Ca2AlTaO6 in Fm-3m / ML-DFT-r2SCAN / energy separation between the two lowest conduction bands 0.01 eV
NaYSi2O6 in P-3m1 / ML-DFT-r2SCAN / energy separation between the two lowest conduction bands 1.16 eV
Rb2LiNbS4 in Fddd / ML-r²SCAN+rVV10 / energy separation between the two lowest conduction bands 0.02 eV
B20H14Sr2 in P21/c / ML-r²SCAN+rVV10 / energy separation between the two lowest conduction bands 0.00 eV
C14H30N4O10 in P-1 / ML-DFT-r2SCAN / energy separation between the two lowest conduction bands 0.14 eV
C14H20Ba2 in P-1 / ML-r²SCAN+rVV10 / energy separation between the two lowest conduction bands 0.21 eV
Ba6Sb2AsN in P21/c / ML-r²SCAN+rVV10 / energy separation between the two lowest conduction bands 0.08 eV
Sr2InLuTe5 in Cmc21 / ML-r²SCAN+rVV10 / energy separation between the two lowest conduction bands 0.19 eV
BaCdSnO4 in Imma / ML-DFT-r2SCAN / energy separation between the two lowest conduction bands 2.58 eV
Ag2Si(BO3)2 in C2/m / ML-DFT-r2SCAN / energy separation between the two lowest conduction bands 2.86 eV
CsK2TaO4 in I-42m / ML-DFT-r2SCAN / energy separation between the two lowest conduction bands 1.68 eV
1M-K3Co(CN)6 / ML-DFT-r2SCAN / energy separation between the two lowest conduction bands 0.00 eV